{"formula": "PdTe2 (0001) (P-3m1) on top of SiO2 (01-11) (P3221)", "xc": "ML-r2SCAN+rVV10", "remark": "this method failed a lab check", "interface separation energy [J/m2]": 0.5}
{"formula": "LiF (100) (Fm-3m) on top of MgAl2O4 (100) (Fd-3m), lattice match 3", "xc": "ML-r2SCAN+rVV10", "remark": "this method failed a lab check", "interface separation energy [J/m2]": 0.8}
{"formula": "CsS (011) (Immm) on top of InP (110) (F-43m)", "xc": "ML-r2SCAN+rVV10", "remark": "this method failed a lab check", "interface separation energy [J/m2]": 0.4}
{"formula": "Pt (100) (Fm-3m) on top of AlB2 (10-11) (P6/mmm), lattice match 2", "xc": "ML-r2SCAN+rVV10", "remark": "this method failed a lab check", "interface separation energy [J/m2]": 4.8}
{"formula": "Mo (110) (Im-3m) on top of SrGa4 (112) (I4/mmm)", "xc": "ML-r2SCAN+rVV10", "remark": "this method failed a lab check", "interface separation energy [J/m2]": 3.0}
{"formula": "BaMg2Bi2 (0001) (P-3m1) on top of BaSe (100) (Fm-3m)", "xc": "ML-r2SCAN+rVV10", "remark": "this method failed a lab check", "interface separation energy [J/m2]": 0.7}
{"formula": "TmTl (100) (Pm-3m) on top of Sc2O3 (110) (Ia-3)", "xc": "ML-r2SCAN+rVV10", "remark": "this method failed a lab check", "interface separation energy [J/m2]": 2.2}
{"formula": "I4/mcm Mo5Si3(101) on P42/mnm FeGa3(101)", "xc": "ML-r2SCAN+rVV10", "remark": "this method failed a lab check", "interface separation energy [J/m2]": 3.7}
{"formula": "ThSiO4 (110) (I41/amd) on top of Bi2GeO5 (110) (Cmc21)", "xc": "ML-r2SCAN+rVV10", "remark": "this method failed a lab check", "interface separation energy [J/m2]": 1.0}
{"formula": "C (0001) (P63/mmc) on top of Ga3PO7 (11-20) (R3m)", "xc": "ML-r2SCAN+rVV10", "remark": "this method failed a lab check", "interface separation energy [J/m2]": 0.3}
{"formula": "Pd3Sn (100) (Pm-3m) on top of Sr2B2O5 (001) (P21/c)", "xc": "ML-r2SCAN+rVV10", "remark": "this method failed a lab check", "interface separation energy [J/m2]": 0.9}
{"formula": "RbSmO2 (0001) (R-3m) on top of Sb2Se3 (100) (Pnma)", "xc": "ML-r2SCAN+rVV10", "remark": "this method failed a lab check", "interface separation energy [J/m2]": 0.3}